Estimated by a model fitted to DFT

Q: What does ML-estimated hybrid DFT (HSE06) give for Zr on Hf's site next to interstitial K in HfO2 (Pca21)?
A: The binding energy for Zr_Hf^0 + K_i^-1 ⇌ (Zr_Hf–K_i)^-1 (positive means attraction) is 0.36 eV.

Task: estimate the ML-predicted hybrid DFT (HSE06) result for a vanadium interstitial paired with a vanadium interstitial in 4H-silicon carbide.
Answer: binding energy for vanadium_i^0 + vanadium_i^0 ⇌ (vanadium_i–vanadium_i)^0 (positive means attraction) 2.07 eV